Estimates from a network trained on simulations for real and hypothetical materials (not first-principles results).

Calculations on a (0001)-oriented W3S4 surface [R-3, no. 148] with ML-r²SCAN yield a vacuum work function of 5.35 eV.